Estimates, from a fitted model

# ML-estimated band gap E_g [electron-volts]
Sr0.95Eu0.05Se: 3.36
Zn2Bi2S5: 1.53
Sn2Bi2O7: 2.85
SbP3(PbO4)3: 4.02
Nd4TiLa4S4O10: 2.58
Tl4CaI6: 2.93
Zn(SbP2)2 (C2/m): 0.78
ZnIn2S2.06Te1.94: 1.89
CsFe3Pb2Cl14: 2.34
GdKS3Zn: 3.56
FeCu2Ge0.7Sn0.3Se4: 1.24
Cs2AgBiBr4.43I1.57: 2.17
GaAgGeTe4: 0.85
Ag0.9776Na0.2444Ga5.187Se7.591 (P-42m): 1.89
Fe4Bi3SO13: 2.28
NaGd3H6Br4O18: 4.94
Dy2NiPdO6: 1.63
YCu0.6Ag0.4Te2: 1.05
Ca2Bi2S5 (P-1): 1.38
Cd2GeTe4: 0.96
Rb3Au0.2H4.8Pd: 3.02
LuS4As: 2.39
HoAgTe2O6: 3.32
EuAg2SiS4: 2.27
MnHg0.01H2S0.99O5: 5.61
CrGeS3: 1.39
Pb0.85Mg0.15O: 2.53
YGd2ClO4: 5.20
Al3GaTe4: 1.98
AgSbCr4S8: 1.05
Mg3PN: 1.61
K0.6Rb0.4InTe2: 1.77